Machine-learned estimates follow: all values approximate what the named method would give, and none is a calculation or measurement. Some random noise has been added.

For Ga(010) on B-type pentoxide-type Nb2O5(111) with C at a dose of 1.3e15 cm^-2 where the two meet (remark: this method failed a lab check: a work of adhesion's change between two substrates), the interfacial work of separation expected from ML-predicted r2SCAN+rVV10 is 0.70 J/m².
For the Rh(001)/bixbyite-type In2O3(110) junction incorporating an amount of N equivalent to 0.95 ML (remark: this method failed a lab check: a work of adhesion's change between two substrates), we find the ML-predicted r2SCAN+rVV10 relaxed film-substrate work of separation to be 0.5 J/m².
The table lists the ML-predicted r2SCAN work of separation (relaxed separated slabs minus the joined interface, per unit area, with the impurity on its preferred side) for Sn(100) bonded to Mo-ended CuAl2-type Mo2B(001) with N at a dose of 8.7e14 cm^-2 in between (remark: not checked against measurements) as 0.68 J/m².
For the relaxed adhesion energy (work per area to split the interface, minimized over which surface keeps the impurity) for the Ir(001)/rutile-type IrO2(101) interface after the addition of N at 4.1 atoms per nm² (remark: this method has passed no lab check, and failed one on pairs that react), the ML-predicted r2SCAN+rVV10 value is 3.0 J/m².
Here the relaxed work of separation for an overlayer of Ir(001) on B-type pentoxide-type Ta2O5(110) with 4.1 O atoms per square nanometre at the buried interface (remark: this method failed a lab check: a work of adhesion's change between two substrates) is given by ML-predicted r2SCAN+rVV10 as 1.20 J/m2.
The ML-predicted r2SCAN+rVV10 number for the relaxed work of separation (cost per unit area of detaching the film, with the impurity on the more favourable face) of Ni(001) in contact with N-ended ε-TaN-type TaN(11-21) across an interface containing 3.8 atoms/nm² of O (remark: this method has passed no lab check, and failed one on pairs that react) is 2.0 J/m2.
We consider a film of CuZn(110) on CuAl2-type Ni2B(101) with 7.3 H atoms per square nanometre at the interface (remark: not checked against measurements), for which the ML-predicted r2SCAN work of separation (relaxed, with the impurity staying on whichever surface gives the lower energy) is 2.2 J/m².
Going by ML-predicted r2SCAN, the relaxed separation energy per unit area for the W(110)-on-Sr-ended cubic perovskite-type SrVO3(001) interface carrying O at 0.83 monolayer coverage (remark: not checked against measurements) should be 1.2 J/m².
Applied to TiN(001)/CoSi(001) (FeSi structure) with H impurities at 7.8e14 cm⁻² between film and substrate (remark: this method has passed no lab check, and failed one on pairs that react), ML-predicted r2SCAN+rVV10 gives the impurity-modified work of separation as 1.0 J/m2.
